Rough figures, taken from calculations and perturbed at random

When Sr migration by the vacancy mechanism in HfO2 in P21/c (monoclinic, on Hf's site, paired with a vacancy of Hf, charge -6) is calculated with approximate r2SCAN (remark: The guest and the vacancy have formal charges of one sign, so they may repel, and be kept together only by the definition), the barrier to migration along the (1 0 0) plane is 3.25 eV.